Surrogate-model predictions

{"compound": "α-quartz SiO2", "space_group": "P3221", "system": "K atom at an interstitial site next to interstitial Li", "method": "ML-HSE06", "remark": "shallow levels aren't counted", "transition level for +2/0 relative to the VBM [eV]": 5.03}
{"compound": "α-Al2O3", "system": "Ni on Al's site next to interstitial Li", "method": "ML-HSE06", "remark": "shallow levels aren't counted", "ε(0/-1) − E_V [eV]": 6.01}
{"compound": "wurtzite GaN", "system": "Y_Ga-V_Ga complex", "method": "ML-estimated HSE06", "remark": "shallow levels aren't counted", "-1/-2 level relative to the VBM [eV]": 1.8}
{"compound": "4H-SiC", "system": "Be on C's site next to interstitial H", "method": "estimated HSE06", "remark": "shallow levels aren't counted", "(+1/0) level measured from the valence band maximum [eV]": 0.4}
{"compound": "monoclinic HfO2", "system": "nearest-neighbour pair of one Co atom in an interstitial position and C at a site normally held by Hf", "method": "ML-HSE06", "remark": "shallow levels aren't counted", "thermodynamic +2/+1 level above the valence band [eV]": 2.59}
{"compound": "HfZrO4", "space_group": "Pc", "system": "O on Hf's site next to Ta on Hf's site, an ordered alloy", "method": "estimated HSE06", "remark": "shallow levels aren't counted", "+3/+2 thermodynamic level (from VBM) [eV]": 1.05}
{"compound": "wurtzite AlN", "system": "P at a site normally held by N next to the Cd-on-Al substitution", "method": "surrogate HSE06", "remark": "shallow levels aren't counted", "transition level above valence band (+3/+2) [eV]": 0.91}
{"compound": "monoclinic ZrO2", "space_group": "P21/c", "system": "one As atom in place of a host O atom as a nearest neighbour of Ba at a site normally held by Zr", "method": "ML-estimated HSE06", "remark": "shallow levels aren't counted", "ε(+1/-1) referenced to the valence band edge [eV]": 2.69}